Estimates, from a fitted model

Columns: ML-estimated heat of formation [eV/atom]; ML-estimated melting temperature [K]; ML-estimated bulk modulus [GPa]; ML-estimated average volume per atom [Å^3]; ML-estimated polycrystalline shear modulus [GPa]
KGeCl3 = -1.48 470 12.6 29 6.6
MgMo = 0.15 1500 104 18.0 47.2
ZrPd2 = -0.77 1800 151 16.8 38.3
PtP = -0.57 1400 186 15.7 58
Co4Ni2Ag9P3S20 = -0.36 1100 56 19.4 20.3
PdHg4 = -0.15 590 54 23 18.3
Ti2Nb = -0.03 1800 123 17.6 25.1
BiS0.91Se0.09I = -0.40 810 23.5 30 12.3
Mn2.7Ga0.3N1.95 = -0.48 1500 137 10.8 86
TaAl1.5Pt0.5 = -0.65 2100 204 15.4 116
Ti2Si = -0.72 2400 141 15.6 99
LaSb5O14 = -1.90 1600 135 12.8 57
CaCd2 = -0.32 970 41.1 26 22.3
CsAg2Se2 = -0.59 1000 30.7 28 11.1
ZrTiMoO7 = -2.82 1600 70 15.3 35.1
InIO = -1.29 1200 32.6 25 17.7
Ba6TiNb4O18 = -3.25 1900 119 14.1 65
AgTe2 = -0.05 800 47.1 27 15.6
SrFeSiO4F (C2/c) = -2.94 1500 112 12.1 54
Sr6Sm2Ti4O17 = -3.49 2200 140 13.4 83
rhombohedral GeBi2Se4 (R-3m) = -0.34 920 44.4 26 22.1
GdCoO3 (Pnma) = -2.59 2100 181 10.5 93
Co3O = -0.46 1400 174 10.5 61
orthorhombic IrHg (Cmcm) = 0.24 1400 170 16.8 51